{"formula": "In", "sg": "I4/mmm", "case": "dilute Ru solute", "xc": "ML-DFT (r2SCAN)", "ΔH_sol (elemental solute reference) [eV]": 1.27}
{"formula": "HfTaNbSnMo₃", "sg": "R3̄m, #166", "xc": "ML-DFT (r2SCAN)", "formation energy [eV atom⁻¹]": -0.15}
{"formula": "non-crystalline Ge₃₄.₉Mg₃.₅O₃₈.₂N₂₃.₄", "xc": "ML-DFT (r2SCAN)", "remark": "a learned potential made the glass", "E_form [eV atom⁻¹]": -1.52}
{"formula": "NaSr₂NpO₆", "sg": "P6₃/m, #176", "case": "(101̄0) surface plane", "xc": "ML-r2SCAN+rVV10", "ionization energy [eV]": 4.72}
{"formula": "amorphous In4Te96", "xc": "ML-r2SCAN+rVV10", "remark": "a learned potential made the glass", "density ρ [g/cm³]": 5.79}
{"formula": "NaAuSn", "sg": "Imm2", "case": "(010) surface", "xc": "ML-DFT-LDA", "electron work function [eV]": 3.43}
{"formula": "SrY2S4", "sg": "Cmcm", "case": "Cl on S's site", "xc": "ML-hybrid DFT (HSE06)", "remark": "further charges may be stable", "E(+/0) - E_VBM [eV]": 2.20}
{"formula": "non-crystalline La/Si-doped Y₂O₃ (15 cation % La and 2 cation % Si)", "xc": "ML-DFT (r2SCAN)", "remark": "a learned potential made the glass", "E_form [eV atom⁻¹]": -3.47}
{"formula": "Sr₂GeO₄ (strontium orthogermanate)", "sg": "P3̄m1, #164", "xc": "ML-DFT (r2SCAN)", "remark": "without LO-TO splitting", "maximum zone-center phonon frequency (no LO-TO splitting) [cm^-1]": 817}
{"formula": "marcasite-type CuSe₂(010)/tetragonal InPS₄(100)", "xc": "ML-r2SCAN+rVV10", "remark": "this method failed a lab check", "interface separation energy [J/m2]": 0.24}
{"formula": "non-crystalline Mg-doped WO₃ (21 cation % Mg)", "xc": "ML-r2SCAN+rVV10", "remark": "a learned potential made the glass", "E [GPa]": 42.2}
{"formula": "In0.8125Al0.125Ga0.0625As/Al0.4375Ga0.5625As on GaAs(001)", "xc": "ML-HSE06+SOC", "remark": "this method failed a lab check", "barrier height for electrons going from In₀.₈₁₂₅Al₀.₁₂₅Ga₀.₀₆₂₅As to Al₀.₄₃₇₅Ga₀.₅₆₂₅As [eV]": 0.80}
{"formula": "La₂FeCo₃Ge₄", "sg": "P4̄m2, #115", "xc": "ML-DFT (r2SCAN)", "shear modulus [GPa]": 57}
{"formula": "Y₇AlTcSi₇O₂₈", "sg": "P1, #1", "case": "(111) surface plane", "xc": "ML-r2SCAN+rVV10", "ionization energy [eV]": 5.50}
{"formula": "ML ZrNCl/Pd(111)", "xc": "ML-r2SCAN+rVV10", "energy per unit area to separate the interface into unrelaxed slabs [J/m2]": 0.49}
{"formula": "amorphous Sc1O0.91N0.39 on 4H-SiC", "xc": "ML-r2SCAN with hybrid band edges", "remark": "a learned potential made the glass; this method failed a lab check", "conduction band discontinuity (barrier for electrons) [eV]": -0.02}
{"formula": "C₂H₇ClN₄O₄Mo", "sg": "P1̄, #2", "xc": "ML-r2SCAN+rVV10", "formation energy [eV atom⁻¹]": -0.76}
{"formula": "amorphous Sb27Si11Se26Te36", "xc": "an ML model of a learned potential", "density ρ [g/cm³]": 4.97}
{"formula": "Pt₂AuZn₇", "sg": "P4/mmm, #123", "xc": "ML-DFT (r2SCAN)", "ħω_p [eV]": 7.29}
{"formula": "Tm₄Si₃CO₁₀", "sg": "Pnma, #62", "xc": "ML-DFT (r2SCAN)", "remark": "without LO-TO splitting", "maximum zone-center phonon frequency (no LO-TO splitting) [cm^-1]": 1075}
{"formula": "KBaTl₄Te₂P₃O₁₅", "sg": "P4̄, #81", "xc": "ML-r2SCAN+rVV10", "electron effective mass [m_0]": 1.42}
{"formula": "ZrPt₃–diamond(100) interface", "xc": "ML-DFT (r2SCAN)", "specific interfacial energy [J/m2]": 4.55}
{"formula": "ML PtS₂/TaS₂", "xc": "ML-r2SCAN+rVV10", "energy per unit area to separate the interface into unrelaxed slabs [J/m2]": 0.29}
{"formula": "film of TiAl(101) on fluorite-structured BaF₂(111)", "xc": "ML-r2SCAN+rVV10", "remark": "this method failed a lab check", "work of interfacial separation per unit area [J/m2]": 0.67}